These calculated values have been blurred a little, so none is exact

* polar orthorhombic HfO$_2$ in Pca2$_1$, No. 29, tantalum at the hafnium position next to interstitial hydrogen (Ta$_{\mathrm{Hf}}$–H$_{\mathrm{i}}$): approximate HSE transition level ε(-2/-1) measured down from the CBM 0.37 eV